Machine-learning estimates, not calculations

With ML-estimated r2SCAN+rVV10, we obtain for bismuth trifluoride (010) [Pnma] on top of bismuth oxide (010) [P2$_1$/c] a work of separation of 0.4 J/m².

Calculations on calcium(100) [Fm$\bar{3}$m] on top of tantalum nitride (11$\bar{2}$0) [P$\bar{6}$2m] with ML-estimated r2SCAN+rVV10 yield a work of separation of 2.5 J/m².

With ML-estimated r2SCAN+rVV10, we obtain for TbMg(111) [Pm$\bar{3}$m] on top of beryllium sulfide (110) [F$\bar{4}$3m] (remark: this method failed a lab check: work of separation) a work of separation of 1.3 J/m².

With ML-estimated r2SCAN+rVV10, we obtain for NbIr$_3$(110) [Pm$\bar{3}$m] on top of zirconium digermanide (001) [Cmcm] a work of separation of 4.1 J/m².